Values estimated by a neural network for known or invented materials:

Crystal  Space group  System  Functional  Remark  Result
amorphous Zn₀.₄₉Si₀.₃₈In₀.₁₃O₁.₄₄₅  -  -  ML-r2SCAN+rVV10  a learned potential made the glass  density 4.34 g/cm³
(011) I3 Mn2 O5 Sb3 surface  P1̄  -  ML-r2SCAN+U  -  ionization energy 5.74 eV
Y2CoPdAl4  Amm2  (302) surface  ML-r²SCAN  -  surface energy 1.52 J/m2
In1 La1 S6 Te1  Ima2  -  ML-HSE06  -  electronic permittivity 6.65
S2 Si1  I4̄2d  chlorine at the sulfur position (Cl(S))  an ML model of the study of a defect (r2SCAN, against HSE06's band edges)  further charges may be stable  defect's formation energy in mid-gap, under the growth that favours it 1.25 eV
fcc Cu  -  dilute Si solute  ML-r²SCAN  -  heat of solution from its element -0.22 eV
Ge4 Mg3 Rh11  P6₃/mmc  -  ML-r²SCAN  -  bulk modulus 176 GPa
iridium(111)/1L-GaS junction  -  -  ML-r2SCAN+rVV10  -  unrelaxed work of separation 0.90 J/m²